Sb (0001) on top of MoSi-terminated Mo<sub>3</sub>Si (001) (A15 structure) was studied in ML-r2SCAN+rVV10 (remark: this method failed a lab check), where its work of separation equals 1.75 J/m².
BaCa2CuF8 [P-1] was studied in ML-r2SCAN meta-GGA, where its mean electron mass equals 37 electron masses.
Within ML-r2SCAN+rVV10, a neutral S vacancy in Bi4Te3S3 [R-3m] (S-rich) is found to have a defect formation energy of 1.99 eV.
Within ML-HSE06 hybrid DFT, the (0001) surface plane of BaWO<sub>4</sub> (barium tungsten oxide) [No. 164] (from the bulk band edges) is found to have an ionization potential of 6.70 eV.
Within ML-r2SCAN meta-GGA, Na<sub>2</sub>Cd(WSe<sub>4</sub>)<sub>2</sub> [No. 15] is found to have a hole mass of 1.82 m_e.
Ta3Nb11Ru6Au [P1] was studied in ML-r2SCAN meta-GGA, where its bulk modulus equals 227 GPa.
Within ML-r2SCAN meta-GGA, Pd4Hg2Sn6Sc4Eu [P4/mmm] is found to have a predicted band gap of 0.00 eV.
Within ML-r2SCAN+U+rVV10, RbCu<sub>2</sub>MoBr<sub>8</sub> [No. 2] is found to have an energy of formation of -0.78 eV per atom.
La<sub>2</sub>Au<sub>4</sub>AlSi<sub>3</sub> [No. 115] was studied in ML-r2SCAN meta-GGA, where its predicted band gap equals 0.00 eV.
Within ML-r2SCAN+rVV10, BaZn<sub>2</sub>Cl<sub>6</sub>(001) surface [No. 59] is found to have an ionization potential of 7.81 eV.
Within ML-r2SCAN+rVV10, glassy Si<sub>0.54</sub>Ca<sub>0.26</sub>Li<sub>0.13</sub>Mg<sub>0.07</sub>O<sub>1.475</sub> (remark: a learned potential made the glass) is found to have a formation energy of -3.06 eV/atom.
Within ML-r2SCAN meta-GGA, Y<sub>24</sub>Se<sub>2</sub>O<sub>35</sub> [No. 2] is found to have a shear modulus of 58 GPa.
Within ML-r2SCAN meta-GGA, amorphous Sb63In23Ge14 oxide (remark: a learned potential made the glass) is found to have a static dielectric constant of 14.2.
a GaP<sub>0.25</sub>As<sub>0.75</sub>/AlP<sub>0.375</sub>As<sub>0.625</sub> heterostructure on a (001) GaAs substrate was studied in ML-HSE06 with spin–orbit coupling (remark: this method failed a lab check), where its electron barrier from the first layer into the second equals -0.22 eV.
Within ML-r2SCAN+rVV10, RuSb<sub>4</sub> [No. 15] is found to have a bulk modulus of 88 GPa.
A Ba antisite on the Se site in BaAg<sub>2</sub>GeTeSe<sub>3</sub> [No. 1] (in the growth environment that most promotes this defect) was studied in ML-r2SCAN+rVV10 with HSE06 band edges (remark: further charges may be stable), where its formation energy with Fermi level in mid gap equals 3.12 eV.